These calculated values have been blurred a little, so none is exact

According to approximate DFT-HSE06, In on Ga's site next to interstitial Li in wurtzite GaN (P63mc) has an association energy for neutral pair from neutral constituents (positive = bound) of 0.31 eV.
At the approximate DFT-HSE06 level, the complex formed by Si-site vanadium and Si-site Ge in 4H-silicon carbide (P6<sub>3</sub>mc, no. 186) shows an association energy for Ge<sub>Si</sub>[0] + vanadium<sub>Si</sub>[+] -> (Ge<sub>Si</sub>–vanadium<sub>Si</sub>)[+] (positive = bound) of 0.31 eV.
According to approximate DFT-HSE06, the complex formed by H at an interstitial site and H at an interstitial site in o-hafnium oxide (Pca2<sub>1</sub>, no. 29) has an association energy for H<sub>i</sub>[-] + H<sub>i</sub>[-] -> (H<sub>i</sub>–H<sub>i</sub>)[2-] (positive = bound) of 0.59 eV.
At the approximate DFT-HSE06 level, the complex formed by Cu at an interstitial site and Si-site Ge in low quartz (silica) shows an association energy for neutral pair from neutral constituents (positive = bound) of 0.9 eV.